Machine-learning estimates for real and hypothetical materials (not first-principles results):

Compound  Symmetry  Case  Theory  Activation barrier for hopping [eV]
NbVSi4  Imm2  Si migration by the interstitial mechanism, path: the easiest  ML-r2SCAN on a learned potential's paths  0.47
tetragonal As2CdSi  I-42d  Cd(i) migration, ion charge: 2, path: the easiest  ML-HSE06 on a learned potential's paths  0.21